Formula	Symmetry	Theory	Effective mass of electrons [m_e]
Ag2TaF6	Pnma	ML-r2SCAN+U	0.95
Sr₂YTcO₆	C2/m, no. 12	ML-r2SCAN+U	1.36
K₃Nd₂(AsO₃)₃	R3m, no. 160	ML-r2SCAN meta-GGA	1.72
Cs2CeBr6	P-3m1	ML-r2SCAN+rVV10	40
NaBe₂GaO₄	I-42m, no. 121	ML-r2SCAN meta-GGA	0.44
K₂Re₃S₆	C2/c, no. 15	ML-r2SCAN meta-GGA	2.11
Sr₂SnS₃	C2/c, no. 15	ML-r2SCAN+rVV10	0.40
Tl2CuPbI3Br4	P3m1	ML-r2SCAN+rVV10	0.59